A fitted model's guesses for possibly hypothetical materials (not simulated directly):

[ML-r2SCAN+rVV10] triclinic C20H20N4O18Tb2 (space group P-1): electron density-of-states effective mass = 8.8 m_0
[ML-r2SCAN+rVV10] rhombohedral RbCaBr3 (rubidium calcium tribromide) (space group R-3): electron density-of-states effective mass = 0.37 m_0
[ML-r2SCAN+rVV10] trigonal CsRbAg2Te2 (space group P-3m1): electron density-of-states effective mass = 0.143 m_0
[ML-r2SCAN+rVV10] triclinic MnAlGaBr8 (space group P1): electron density-of-states effective mass = 2.7 m_0